Al4Cd6Ge6As5P11 in C2, temperature: 300
functional: ML-r2SCAN meta-GGA
r2SCAN-BTE orientationally averaged lattice thermal conductivity at 300 K in the isotopically pure limit: 9.6 W/m-K